Properties predicted by machine learning for real and hypothetical materials (not simulated directly)

Task: estimate the ML-r2SCAN+U result for MnAlB3Mo3O15 (Cmme).
Answer: energy of formation -2.35 eV per atom